Surrogate-model predictions

Crystal, Functional, Remark, Result
Mo2GaC (0001) (P63/mmc)/SiS2 (100) (Ibam) junction, surrogate r²SCAN+rVV10, this method failed a lab check: work of separation, work of interfacial separation 2.1 J m-2
PtSn2 (111) (Fm-3m)/CaO2 (001) (I4/mmm) junction, surrogate r²SCAN+rVV10, this method failed a lab check: work of separation, work of interfacial separation 0.9 J m-2
HfSe3 (001) (P21/m)/Lu2WO6 (001) (P2/c) junction, surrogate r²SCAN+rVV10, -, work of interfacial separation 0.5 J m-2
RbAu (100) (Pm-3m)/ZrO2 (001) (P42/nmc) junction, surrogate r²SCAN+rVV10, -, work of interfacial separation 0.4 J m-2
Pd2Si (10-10) (P-62m)/LaP (100) (Fm-3m) junction, surrogate r²SCAN+rVV10, this method failed a lab check: work of separation, work of interfacial separation 1.8 J m-2
HfTe2 (0001) (P-3m1)/TlErS2 (0001) (R-3m) junction, surrogate r²SCAN+rVV10, this method failed a lab check: work of separation, work of interfacial separation 0.2 J m-2
TiIr3 (111) (Pm-3m)/YIr2 (111) (Fd-3m) junction, surrogate r²SCAN+rVV10, -, work of interfacial separation 4.6 J m-2
Pr2O2S (01-11) (P-3m1)/LiC (101) (Immm) junction, surrogate r²SCAN+rVV10, -, work of interfacial separation 0.9 J m-2
ZrCoBi (100) (F-43m)/Zn2SnO4 (001) (Imma) [spinel (100)] junction, surrogate r²SCAN+rVV10, -, work of interfacial separation 2 J m-2
I4/mmm Y2BiO2(001) on Fm-3m PtSn2(110), surrogate r²SCAN+rVV10, -, work of interfacial separation 2.3 J m-2
PtSn (10-11) (P63/mmc)/SnSe (100) (Pnma) junction, surrogate r²SCAN+rVV10, this method failed a lab check: work of separation, work of interfacial separation 1.2 J m-2
InGaP2 (100) (P-4m2) [zincblende (110)]/Si3N4 (10-10) (P31c) junction, surrogate r²SCAN+rVV10, -, work of interfacial separation 1.7 J m-2
Sn (100) (I41/amd)/Ti2GaN (10-10) (P63/mmc) junction, surrogate r²SCAN+rVV10, -, work of interfacial separation 1.5 J m-2
Pbam Y4C5(010) on P63/mmc Tm(0001), surrogate r²SCAN+rVV10, -, work of interfacial separation 3 J m-2
RuP2 (101) (Pnnm)/InGaAs2 (001) (P-4m2) [zincblende (100)] junction, surrogate r²SCAN+rVV10, -, work of interfacial separation 1.6 J m-2
PtCoO2 (0001) (R-3m)/GeO2 (10-10) (P3121) junction, surrogate r²SCAN+rVV10, this method failed a lab check: work of separation, work of interfacial separation 4.6 J m-2
Hf-ended HfB2 (0001) with a V (110) overlayer, surrogate r²SCAN+rVV10, "this method has passed no lab check, and failed one on pairs that react", work of separation (WoS) 4.7 J m-2
Fm-3m PbS(110) on I-42d CuInSe2(103), surrogate r²SCAN+rVV10, -, work of interfacial separation 0.5 J m-2
LiH (100) (Fm-3m)/Gd3BiO3 (100) (C2/m) junction, surrogate r²SCAN+rVV10, -, work of interfacial separation 0.4 J m-2
Im-3m Na(110) on I4/mmm Pt2Si(112), surrogate r²SCAN+rVV10, -, work of interfacial separation 2 J m-2
Ti-ended Ti3SiC2 (0001) with an Au (001) overlayer, surrogate r²SCAN+rVV10, "this method has passed no lab check, and failed one on pairs that react", work of separation (WoS) 4.6 J m-2
MoP2 (010) (Cmc21)/Nb3B4 (001) (Immm) junction, surrogate r²SCAN+rVV10, -, work of interfacial separation 3.4 J m-2
TaC (100) (Fm-3m)/BaF2 (110) (Fm-3m) junction, surrogate r²SCAN+rVV10, this method failed a lab check: work of separation, work of interfacial separation 0.7 J m-2
TiAl(101) on HfO2(001) (baddeleyite structure), surrogate r²SCAN+rVV10, this method failed a lab check: a work of adhesion's change between two substrates, work of separation (WoS) 2 J m-2
ZnSe (111)A (F-43m)/SrMg2As2 (0001) (P-3m1) junction, surrogate r²SCAN+rVV10, -, work of interfacial separation 0.7 J m-2
HfN (001) with a Be (0001) overlayer, surrogate r²SCAN+rVV10, "this method has passed no lab check, and failed one on pairs that react", work of separation (WoS) 2.6 J m-2
PtIn2 (110) (Fm-3m)/TiO2 (110) (P42/mnm) junction, surrogate r²SCAN+rVV10, this method failed a lab check: work of separation, work of interfacial separation 1 J m-2
Fm-3m KBr(110) on P21/c Pb2O3(100), surrogate r²SCAN+rVV10, -, work of interfacial separation 0.4 J m-2
TbHg (110) (Pm-3m)/Cu3Au (100) (Pm-3m) junction, surrogate r²SCAN+rVV10, -, work of interfacial separation 2.8 J m-2
Pnma IrGe(011) on Fm-3m Rh(111), surrogate r²SCAN+rVV10, -, work of interfacial separation 3.4 J m-2
CdS (110) (F-43m)/TbN (100) (Fm-3m) junction, surrogate r²SCAN+rVV10, -, work of interfacial separation 0.8 J m-2
Ir (111) (Fm-3m)/MgCN2 (11-20) (R-3m) junction, surrogate r²SCAN+rVV10, this method failed a lab check: work of separation, work of interfacial separation 1.2 J m-2